Learned estimates of DFT results for materials that may not exist:

| crystal | symmetry | case | method | remark | result |
|---|---|---|---|---|---|
| Ni16PtAl15 | Fm-3m | - | ML-r2SCAN | - | estimated bandgap 0.00 eV |
| AuAgLiNaO2 | P-1 | (0 1 -2) facet, from the bulk band edges | ML-r2SCAN | - | VBM depth below vacuum 4.42 eV |
| Ta3C2 | Pnma | - | ML-r2SCAN | - | modulus of elasticity in shear 164 GPa |
| In0.3125Ga0.6875As/Al0.375Ga0.625As on InP(001) | - | - | ML-HSE06+SOC | this method failed a lab check | valence-band edge of the first layer above that of the second layer 0.10 eV |